{"formula": "glassy Se0.42Ge0.31Sb0.27", "xc": "ML-r2SCAN with HSE06's shift", "remark": "a learned potential made the glass; this method failed a lab check", "estimated band gap energy by the Tauc method [eV]": 0.63}
{"formula": "glassy silicon lanthanum zirconium oxynitride (La/(Si+La+Zr) = 0.22, Zr/(Si+La+Zr) = 0.12, N/(N+O) = 0.35)", "xc": "ML-r2SCAN with HSE06's shift", "remark": "a learned potential made the glass; this method failed a lab check", "estimated band gap energy by the Tauc method [eV]": 4.16}
{"formula": "amorphous Si75Al25 oxynitride with 44% N", "xc": "ML-r2SCAN with HSE06's shift", "remark": "a learned potential made the glass; this method failed a lab check", "estimated band gap energy by the Tauc method [eV]": 5.31}
{"formula": "glassy silicon zirconium oxynitride (Zr/(Si+Zr) = 0.23, N/(N+O) = 0.3)", "xc": "ML-r2SCAN with HSE06's shift", "remark": "a learned potential made the glass; this method failed a lab check", "estimated band gap energy by the Tauc method [eV]": 4.10}
{"formula": "amorphous Al71La29 oxide", "xc": "ML-r2SCAN with HSE06's shift", "remark": "a learned potential made the glass; this method failed a lab check", "estimated band gap energy by the Tauc method [eV]": 6.05}
{"formula": "glassy Hf0.56W0.19La0.14B0.11O2.06", "xc": "ML-r2SCAN with HSE06's shift", "remark": "a learned potential made the glass; this method failed a lab check", "estimated band gap energy by the Tauc method [eV]": 4.31}
{"formula": "amorphous Bi46Ta27Hf27 oxide", "xc": "ML-r2SCAN with HSE06's shift", "remark": "a learned potential made the glass; this method failed a lab check", "estimated band gap energy by the Tauc method [eV]": 3.86}
{"formula": "amorphous Hf81Al14Ti5 oxide", "xc": "ML-r2SCAN with HSE06's shift", "remark": "a learned potential made the glass; this method failed a lab check", "estimated band gap energy by the Tauc method [eV]": 4.58}
{"formula": "non-crystalline Cu31As47Te22 (at.%)", "xc": "ML-r2SCAN with HSE06's shift", "remark": "a learned potential made the glass; this method failed a lab check", "estimated band gap energy by the Tauc method [eV]": 0.92}
{"formula": "amorphous Si73Al23Ca4 oxide", "xc": "ML-r2SCAN with HSE06's shift", "remark": "a learned potential made the glass; this method failed a lab check", "estimated band gap energy by the Tauc method [eV]": 6.89}
{"formula": "glassy Hf0.51Y0.42Ti0.07O1.79", "xc": "ML-r2SCAN with HSE06's shift", "remark": "a learned potential made the glass; this method failed a lab check", "estimated band gap energy by the Tauc method [eV]": 4.59}
{"formula": "glassy silicon phosphorus tantalum oxynitride (P/(Si+P+Ta) = 0.24, Ta/(Si+P+Ta) = 0.19, N/(N+O) = 0.2)", "xc": "ML-r2SCAN with HSE06's shift", "remark": "a learned potential made the glass; this method failed a lab check", "estimated band gap energy by the Tauc method [eV]": 4.21}
{"formula": "glassy Te0.48Ge0.34Se0.11Sb0.07", "xc": "ML-r2SCAN with HSE06's shift", "remark": "a learned potential made the glass; this method failed a lab check", "estimated band gap energy by the Tauc method [eV]": 0.54}
{"formula": "glassy Hf0.51Ti0.29Zr0.2O2", "xc": "ML-r2SCAN with HSE06's shift", "remark": "a learned potential made the glass; this method failed a lab check", "estimated band gap energy by the Tauc method [eV]": 4.33}
{"formula": "amorphous Nb61Hf21B18 oxide", "xc": "ML-r2SCAN with HSE06's shift", "remark": "a learned potential made the glass; this method failed a lab check", "estimated band gap energy by the Tauc method [eV]": 4.29}
{"formula": "glassy Hf0.7Y0.23Al0.07O1.85", "xc": "ML-r2SCAN with HSE06's shift", "remark": "a learned potential made the glass; this method failed a lab check", "estimated band gap energy by the Tauc method [eV]": 5.53}